These calculated values have been blurred a little, so none is exact.

The approximate r2SCAN+rVV10 with HSE06 band edges value of the conduction band offset of WSTe with respect to MoTeSe for a vertical WSTe/MoTeSe heterostructure of monolayers is about 1.36 eV.
Method: approximate r2SCAN+rVV10 with HSE06 band edges; property: conduction band offset of WSeS with respect to SnS2; structure: a vertical WSeS/SnS2 heterostructure of monolayers; value: 0.6 eV.
With approximate r2SCAN+rVV10 with HSE06 band edges, the conduction band offset of MoSe2 with respect to In2Se3-down for a vertical MoSe2/In2Se3-down heterostructure of monolayers is about 0.2 eV.
Density functional theory with approximate r2SCAN+rVV10 with HSE06 band edges puts the conduction band offset of HfSeS with respect to MoTeSe for a vertical HfSeS/MoTeSe heterostructure of monolayers at 0.03 eV.
Our approximate r2SCAN+rVV10 with HSE06 band edges estimate of the conduction band offset of GaS with respect to BiBrTe for GaS on BiBrTe is about 1.4 eV.
Property: conduction band offset of MoSe2 with respect to HfS2; system: a vertical MoSe2/HfS2 heterostructure of monolayers; approximate r2SCAN+rVV10 with HSE06 band edges value: 1.04 eV.
The approximate r2SCAN+rVV10 with HSE06 band edges prediction for the conduction band offset of SiH with respect to MoS2 of a vertical SiH/MoS2 heterostructure of monolayers is about 1.5 eV.
Next is HfS2 on ZrNCl, where approximate r2SCAN+rVV10 with HSE06 band edges puts the conduction band offset of HfS2 with respect to ZrNCl at 0.17 eV.
Approximate r2SCAN+rVV10 with HSE06 band edges | Mo0.25W0.75Te2 on PtS2 | conduction band offset of Mo0.25W0.75Te2 with respect to PtS2 | about 0.57 eV
Here the conduction band offset of BiClTe with respect to MgPSe3 for a vertical BiClTe/MgPSe3 heterostructure of monolayers is given by approximate r2SCAN+rVV10 with HSE06 band edges as about -0.83 eV.
For reference, the approximate r2SCAN+rVV10 with HSE06 band edges conduction band offset of MgAl2S4 with respect to PtTeSe for a vertical MgAl2S4/PtTeSe heterostructure of monolayers is 1.77 eV.
Estimated conduction band offset of WSSe with respect to Mo0.5W0.5S2 for a vertical WSSe/W0.5Mo0.5S2 heterostructure of monolayers (approximate r2SCAN+rVV10 with HSE06 band edges): 0.25 eV.
